The following values are all machine-learning estimates of the named functional's results, rather than calculations or measurements. Some random noise has been added.

Method: surrogate HSE06; property: binding energy of the complex (positive if bound) for neutral defects; structure: the Zn–Zr complex (Zn$_{\mathrm{i}}$–Zr$_{\mathrm{i}}$) in α-Ge; value: about 0.9 eV.
If surrogate HSE06 is used for Mn on Ge's site next to interstitial F in zinc-blende SiGe (F-43m, an ordered alloy), the resulting binding energy for neutral defects (isolated defects minus complex) is about 0.9 eV.
Surrogate HSE06 | a complex of one vacancy and one Be on adjoining lattice sites in diamond cubic Si (Fd3̄m) with an interstitial S atom attached | interstitial trapping energy (energy before capture minus energy after, neutral charge states throughout) | 5.4 eV
At the surrogate HSE06 level, the association energy (positive = bound) for neutral pair from neutral constituents for a H–Pd defect pair (H<sub>Ge</sub>–Pd<sub>Ge</sub>) in α-germanium is 1.4 eV.
The value we adopt for the surrogate HSE06 complex binding energy for neutral defects (isolated defects minus complex) of an interstitial lithium atom neighboring an interstitial carbon atom in silicon-I is about 0.79 eV.
Surrogate HSE06 puts the cluster binding energy (isolated neutral vacancy and dopants minus the neutral cluster) for a vacancy decorated with one N and two Sn on adjacent substitutional sites in Ge (germanium) at about 2.89 eV.
Question: For the complex formed when one Na atom in an interstitial position joins a monovacancy with four C substituted in its first shell in diamond-cubic Ge (Fd-3m), what is the incremental binding energy (separate cluster and interstitial minus the combined complex, all neutral) in surrogate HSE06? Answer: about 3.8 eV.
The table lists the surrogate HSE06 total vacancy-dopant binding energy for the AsAl2V cluster in diamond-cubic Ge (remark: all defects neutral) as 2.77 eV.
As for Cuᵢ-Ga_Ge in diamond-cubic germanium (Fd-3m), the complex binding energy (neutral defects, isolated defects minus complex) with surrogate HSE06 comes out at about 1.2 eV.
What does surrogate HSE06 give for the complex binding energy (positive if bound) for neutral pair from neutral constituents of Ca on Ge's site next to O on Si's site in zinc-blende SiGe (F-43m, an ordered alloy)? 3.79 eV.
This section concerns a defect pair of Li on a lattice site and Li on a lattice site in Si (silicon), whose binding energy (energy cost of separating the pair) for neutral pair from neutral constituents in surrogate HSE06 is 2.3 eV.
Note on a Li interstitial defect neighboring a Fe interstitial defect in Ge (germanium): binding energy of the complex for neutral pair from neutral constituents (energy released on pairing) with surrogate HSE06 is 1.2 eV.
For a system consisting of Cd on Ge's site next to Ta on Ge's site in diamond-cubic Ge (Fd-3m), the surrogate HSE06 Eb (neutral defects, positive if bound) is 0.96 eV.
For a single CV defect in diamond-cubic Ge (Fd-3m) with one Na atom in an interstitial position attached, the neutral-interstitial binding energy expected from surrogate HSE06 is about 2.43 eV.
The surrogate HSE06 E_b for neutral pair from neutral constituents (energy released on pairing) for Cd on Ge's site next to Na on Ge's site in diamond-cubic Ge (Fd-3m) is 1.3 eV.
Evaluating the trap binding energy (last interstitial only, all species neutral, positive if trapped) for diamond-cubic germanium (Fd-3m, no. 227) containing an extra Mo atom between lattice sites attached to the vacancy-centred BeV cluster with surrogate HSE06 gives 2.87 eV.
Applied to the tungsten interstitial adjacent to substitutional cobalt in Si, surrogate HSE06 gives the complex binding energy (positive if bound) for neutral defects as 2.12 eV.
Applied to a vacancy decorated with two Mg on adjacent substitutional sites in diamond cubic Si (Fd-3m) after capturing the Mn interstitial, surrogate HSE06 gives the interstitial detachment energy (cost of moving the added interstitial far from the cluster, all species neutral) as 2.3 eV.
